{"formula": "LiAc2UO6", "sg": "P-421m", "xc": "ML-r2SCAN+U", "electron effective mass [m_e]": 5.9}
{"formula": "rhombohedral ScAlF6", "sg": "No. 148", "xc": "ML-r2SCAN", "electron effective mass [m_e]": 13.0}
{"formula": "Rb2CaCdF6", "sg": "Pmc21", "xc": "ML-r2SCAN", "electron effective mass [m_e]": 0.59}
{"formula": "orthorhombic SrTi2O5", "sg": "No. 62", "xc": "ML-r2SCAN", "electron effective mass [m_e]": 2.36}
{"formula": "monoclinic indium fluoride (InF3)", "sg": "No. 14", "xc": "ML-r2SCAN+rVV10", "electron effective mass [m_e]": 0.50}
{"formula": "monoclinic Li2Rh2GeO6", "sg": "No. 12", "xc": "ML-r2SCAN", "electron effective mass [m_e]": 2.27}
{"formula": "rhombohedral gallium(III) sulfide (Ga2S3)", "sg": "No. 148", "xc": "ML-r2SCAN", "electron effective mass [m_e]": 0.34}
{"formula": "trigonal CsTlGeF6", "sg": "No. 149", "xc": "ML-r2SCAN", "electron effective mass [m_e]": 1.00}